Approximate values from a learned model for known or invented materials.

According to ML-r2SCAN, a neutral Eu vacancy defect in tetragonal EuCeB2C2 [I4/mmm, #139] (Eu-rich) has a formation enthalpy of 3.22 eV.
At the ML-r2SCAN level, a neutral Y vacancy in Y2CoOs3Si4 [P-4m2] (Y-rich) shows a formation enthalpy of 5.04 eV.
At the ML-r²SCAN+U level, a neutral O vacancy defect in tetragonal Co2La2CaSi3O12 [I4_1/acd, #142] (O-rich) shows a formation enthalpy of 6.10 eV.
According to ML-r2SCAN, a neutral Ta vacancy defect in tetragonal V7Ta3O25 [P4/n, #85] (Ta-rich) has a formation enthalpy of 14.62 eV.